All values below are estimates from a machine-learned model of what the named method would give, not calculations or measurements. Some random noise has been added.

ML-r²SCAN relaxed film-substrate work of separation for Ba (110) on MgO (001) with N at a coverage of 1/3 ML between them (remark: not checked against measurements): 0.1 J m⁻².
With exchange and correlation described by ML-r2SCAN+rVV10, the relaxed interfacial work of separation for Cr (110) in contact with NaF (001) across an interface containing 9.6 atoms/nm² of B (remark: this method failed a lab check: a work of adhesion's change between two substrates) is 0.5 J m⁻².
For a system consisting of a substitutional As atom sitting between the Pt₂Si film and the Si (110) surface (remark: an idealized interface), the ML-r²SCAN interfacial dopant segregation energy is -0.9 eV.
Result for the Cu_Ge–Na_i pair in zincblende SiGe (ordered alloy structure), ML-HSE06 level, binding energy (positive if they attract) (between neutral defects): 1.37 eV.
The ML-r²SCAN data give the film-substrate work of separation (including relaxation, with the impurity remaining on the surface where it is more stable) for an interface holding an amount of Ti equivalent to 2/3 ML between CuAu (101) and MoO₂ (1̄01) (remark: not checked against measurements) as about 1.96 J m⁻².
ML-HSE06 | the complex formed by a Na-on-Ge substitution and a Hf-on-Si substitution in zinc-blende SiGe (an ordered alloy) | binding energy E_b (neutral defects, positive = bound) | 2.70 eV
We consider the complex formed when an extra Mo atom between lattice sites joins a dopant-vacancy complex of composition P2V in α-Ge, for which the ML-HSE06 trap binding energy (last interstitial only, all species neutral, positive if trapped) is about 3.2 eV.
The ML-HSE06 interstitial trapping energy for a complex of one vacancy and four Sn on adjoining lattice sites in α-Ge after capturing an extra Fe atom between lattice sites (remark: all defects neutral) is 1.7 eV.
ML-HSE06 | P on La's site next to interstitial F in hexagonal La2O3 (P-3m1) | pairing energy for neutral defects (positive = bound) | about 3.36 eV
Based on ML-HSE06, the E_bind (neutral defects, energy released on pairing) for Sb on O's site next to interstitial Hf in theta-Al2O3 (C2/m) is estimated at about 4.75 eV.
ML-r2SCAN+rVV10 predicts the film-substrate work of separation (including relaxation, with the impurity remaining on the surface where it is more stable) for Li-ended LiAlO₂ (101) covered first with Cl at 12.8 atoms per nm² and then with Pt (001) (remark: this method failed a lab check: a work of adhesion's change between two substrates) to be 1.1 J m⁻².
Going by ML-r²SCAN, the film-substrate work of separation (including relaxation, with the impurity remaining on the surface where it is more stable) for Al (001) on β-gallia-type Ga₂O₃ (010) with C impurities at 1.0e15 cm⁻² where the two meet (remark: not checked against measurements) should be 1.2 J m⁻².
Going by ML-HSE06, the association energy for neutral pair from neutral constituents (energy cost of separating the pair) for La on Ge's site next to Ta on Si's site in zinc-blende SiGe (F-43m, an ordered alloy) should be about 3.50 eV.
Property: neutral-pair binding energy; system: ML WS₂ containing Ge on the W sublattice and an extra B atom on the monolayer as nearest neighbours; ML-HSE06 value: 4.4 eV.
The ML-r²SCAN value of the relaxed film-substrate work of separation for the Nb (110)/HfSi (210) interface with H at a coverage of 1/4 ML (remark: not checked against measurements) is 3.26 J m⁻².
With the ML-r²SCAN functional, the segregation energy per dopant atom for the S interstitial at the boundary between Si (110) and a film of Ti₃Rh₅ (relaxed from COD 1523696) (remark: an idealized interface) works out to -2.5 eV.
Applied to Pt (111) in contact with corundum-type Al₂O₃ (0001) across an interface containing an amount of B equivalent to 0.62 ML (remark: this method failed a lab check: a work of adhesion's change between two substrates), ML-r2SCAN+rVV10 gives the relaxed work of adhesion as 1.72 J m⁻².
Turning to interstitial B where Sc₀.₉Al₀.₁O₁.₅ meets Si (001) (remark: an idealized interface; a learned potential made the glass), the ML-r²SCAN segregation energy (final minus initial energy as the dopant leaves the semiconductor interior for the best interface site) amounts to -1.4 eV.
